# Output of a DFT surrogate for known or invented materials

MgH2S2O8 [No. 14] by ML-DFT-r2SCAN (remark: without LO-TO splitting) -> highest zone-center phonon 3351 cm-1